Estimates from a network trained on simulations for possibly hypothetical materials (not simulated directly)

| Formula | Space group | Case | Functional | Remark | Result |
|---|---|---|---|---|---|
| MnAu₅ intermetallic | P6̄2m | - | ML-DFT (PBEsol) | - | bulk modulus 156 GPa |
| amorphous Hf–Y–La–O–N (29.3 at.% Hf, 5.2 at.% Y, 2.6 at.% La, 47.8 at.% O and 15.1 at.% N) | - | - | ML-r²SCAN+rVV10 | a learned potential made the glass | formation energy -3.25 eV/atom |
| Fd-3m LaRh2(110) on R-3m Bi2Te3(0001) | - | - | ML-r²SCAN+rVV10 with HSE06 band edges | this method failed a lab check | electron barrier -0.45 eV |
| Sc₆OSe₂ | P2₁/c | - | ML-r2SCAN meta-GGA | - | phonon-limited resistivity at 300 K 198 μΩ cm |
| Ba2SnO4 | I4/mmm | (001) surface | ML-r2SCAN meta-GGA | - | ionization energy 3.85 eV |
| Sc6As2S | P-62m | neutral As vacancy, As-rich | ML-r2SCAN meta-GGA | - | defect formation energy 4.48 eV |
| SiO₂ covered by NbW | - | - | ML-r2SCAN meta-GGA | a learned potential made the glass; this method failed a lab check | effective work function 3.96 eV |
| Si₁₋ₓGeₓ (x = 0.78125)/GaAs₁₋ₓPₓ (x = 0.375) heterojunction, strained to Ge (110) | - | - | ML-HSE06+SOC | this method failed a lab check | electron barrier from the first layer into the second 0.15 eV |
| BaSrSb₄F₂₄(011) surface | P1̄ | from the bulk band edges | ML-r²SCAN+rVV10 | - | ionization energy 10.77 eV |
| amorphous Si–B–Zr–O–N (29.6 at.% Si, 6.6 at.% B, 4.9 at.% Zr, 18.8 at.% O and 40 at.% N) | - | - | ML-r²SCAN+rVV10 | a learned potential made the glass | density 3.12 g/cm³ |
| SrNi₆Ga₄ intermetallic | I4/m | (410) surface | ML-r2SCAN meta-GGA | - | surface energy 1.41 J/m2 |
| Bi₂Ru₂O₇(111) on V₃Sb(110), fit 2 | - | - | ML-r²SCAN+rVV10 | this method failed a lab check | work of separation 5.29 J/m² |
| amorphous Ta46Co32Si22 oxide | - | - | ML-r²SCAN+rVV10 | a learned potential made the glass | Young's modulus 82 GPa |
| Gd₂SbTe(101̄0) surface | P6₃/mmc | - | ML-r2SCAN meta-GGA | - | adsorption energy of H by r2SCAN -0.70 eV |
| Y2FAl | Fm-3m | (111) surface | ML-r2SCAN meta-GGA | - | work function 3.22 eV |
| Sr₂Ca₄Mg₃Cu₇Ge₇ | P1̄ | - | ML-r2SCAN meta-GGA | - | plasma frequency 3.02 eV |
| ErSi/BAs(001) Schottky contact | - | - | ML-r²SCAN with HSE06 band edges | this method failed a lab check; 4f levels left out | electron barrier 1.14 eV |
| strontium niobium fluoride SrNbF₇ | P2₁/m | substitutional tungsten on the niobium site (WNb) | ML-r²SCAN with HSE06 band edges | further charges may be stable | transition level above valence band (0/-1) 6.04 eV |
| 1:2 ordered perovskite Ba₃MgTa₂O₉ | - | substitutional aluminum on the magnesium site (AlMg), Δμ at the growth limit of lowest defect ΔH_f | ML-r²SCAN with HSE06 band edges | further charges may be stable | formation energy with Fermi level in mid gap -1.32 eV |
| amorphous Co69Hf22Sc9 | - | - | ML-r2SCAN meta-GGA | a learned potential made the glass | formation energy -0.10 eV/atom |
| Ac4CuO7 | C2/m | at 300 K | ML-r2SCAN meta-GGA | - | isotopically pure lattice thermal conductivity 3.6 W/(m K) |
| NiAl(110) coating on CaSnO₃(001) | - | - | ML-r²SCAN+rVV10 | this method failed a lab check | work of separation 2.05 J/m² |
| Mn₁₀Ge₂Bi₆Sb₉As₃ | C2/m | - | ML-HSE06 hybrid DFT | - | predicted band gap 0.00 eV |
| Al₂O₃ covered by Ba₃Zr | - | - | ML-r2SCAN meta-GGA | a learned potential made the glass | unrelaxed work of separation 2.54 J/m² |
| Li₂(OH)I | P2₁/m | - | ML-r2SCAN meta-GGA | - | energy of formation -1.54 eV/atom |
| Sc₆Rh₅Au intermetallic | Cmmm | - | ML-r2SCAN meta-GGA | - | bulk modulus 144 GPa |
| P6/mmm TaB2(10-11) on Pbam PbZrO3(001) | - | - | ML-r²SCAN+rVV10 | this method failed a lab check | work of separation 1.50 J/m² |
| cobalt gallium boride Co₇GaB₄ | Amm2 | - | ML-r2SCAN meta-GGA | - | energy of formation -0.17 eV/atom |
| silver gallium sulfide AgGaS₂ | I4̄2d | gallium-on-sulfur antisite defect (GaS), Δμ at the growth limit of lowest defect ΔH_f | ML-r²SCAN with HSE06 band edges | further charges may be stable | formation energy with Fermi level in mid gap 2.65 eV |
| LaMgIrZn2 | Imm2 | - | ML-r2SCAN meta-GGA | - | predicted band gap 0.00 eV |
| AlNbO₄(110)/Bi₂TeO₆(010) interface | - | - | ML-r²SCAN+rVV10 with HSE06 band edges | - | valence offset (film less substrate) -0.43 eV |
| W₂HfAl₅ intermetallic | P4/ncc | - | ML-DFT (PBEsol) | - | shear modulus 90 GPa |